Estimates for ideal, clean interfaces

Pm-3m ZrIr3(111)/P2_13 PtAl(110)
functional: ML-r²SCAN+rVV10
work of separation (WoS): 3.8 J m⁻²